## YMg$_5$ (P6/mmm)
ML-r²SCAN results
imaginary part of the interband dielectric function at 1 eV: 34.9

## Ba2CaPt4Sb3 (P-4m2)
ML-r²SCAN+rVV10 results
imaginary part of the interband dielectric function at 1 eV: 17.3

## Nb$_2$CoGe$_3$ (P6$_3$/mmc)
ML-r²SCAN results
imaginary part of the interband dielectric function at 1 eV: 35.6

## Fe$_8$Zn$_2$S (Immm)
ML-r²SCAN results
imaginary part of the interband dielectric function at 1 eV: 38.0

## ZrCo$_3$Rh$_4$ (I4/mmm)
ML-r²SCAN results
imaginary part of the interband dielectric function at 1 eV: 48.9

## Sc$_6$PdCu$_5$ (Cmmm)
ML-r²SCAN results
imaginary part of the interband dielectric function at 1 eV: 13.7

## Y3Pt2Zn4 (C2/m)
ML-r²SCAN results
imaginary part of the interband dielectric function at 1 eV: 38.3

## K$_2$Sc$_2$Sb$_2$S (I4/mmm)
ML-r²SCAN+rVV10 results
imaginary part of the interband dielectric function at 1 eV: 4.60

## Mg2Pd5Zn (Pbam)
ML-r²SCAN results
imaginary part of the interband dielectric function at 1 eV: 33.6

## Zr$_5$O$_3$N$_2$ (R$\bar{3}$m)
ML-r²SCAN results
imaginary part of the interband dielectric function at 1 eV: 46.7

## Zn$_2$NiSnP$_2$Pd$_2$ (Immm)
ML-r²SCAN results
imaginary part of the interband dielectric function at 1 eV: 32.3

## Cu$_2$ZrRh$_2$ (Pm)
ML-r²SCAN results
imaginary part of the interband dielectric function at 1 eV: 34.4

## La$_3$Al$_3$Cu$_5$Sn$_3$Au (P6$_3$/mmc)
ML-r²SCAN results
imaginary part of the interband dielectric function at 1 eV: 28.1

## RuAuCoAl (F$\bar{4}$3m)
ML-r²SCAN results
imaginary part of the interband dielectric function at 1 eV: 32.1

## copper(II) selenide (CuSe) (P6$_3$/mmc)
ML-r²SCAN results
imaginary part of the interband dielectric function at 1 eV: 6.1

## LuPdGa (P$\bar{6}$2m)
ML-r²SCAN results
imaginary part of the interband dielectric function at 1 eV: 32.5